Output of a DFT surrogate for materials that may not exist

ML-r2SCAN+rVV10 run on WSe2 monolayer/Ru (11-20) finished: ideal work of separation (unrelaxed) = 1.42 J/m2
ML-r2SCAN+rVV10 run on SnS monolayer/Fe (110) finished: ideal work of separation (unrelaxed) = 3.09 J/m2